# Machine-learning estimates for known or invented materials (not simulated directly)

compound & space group & case & theory & remark & result \\
\hline
Mn3Pt4Ga8P6 (001) & P2/m & - & ML-RPBE & - & adsorption energy of OH by RPBE -0.2 eV \\
HgMg2Rh (331) & Fm-3m & - & ML-GGA-PBEsol & - & surface energy 1.0 J/m2 \\
Ba2Ta2O7 & Pc & interstitial C & an ML model of the study of a defect (r²SCAN, against HSE06's band edges) & further charges may be stable & defect's formation energy in mid-gap, under the growth that favours it 1.1 eV \\
Cu (100) on a MgO (100) substrate & - & - & ML-r²SCAN+rVV10 & this method failed a lab check & work of separation 0.8 J/m² \\